Surrogate-model predictions for known or invented materials.

Formula, Space group, Method, Result
BaCa4O5, R-3m, ML-r2SCAN+rVV10, rigidity modulus 66 GPa
Zr5AcIn3, P6_3/mcm, ML-r2SCAN, formation enthalpy -0.33 eV/atom
HfTiSeSF12, P-1, ML-DD-r2SCANH with spin-orbit coupling, predicted energy band gap 7.74 eV
InLaO3, P63/mmc, ML-G0W0 with spin-orbit coupling, predicted energy band gap 4.07 eV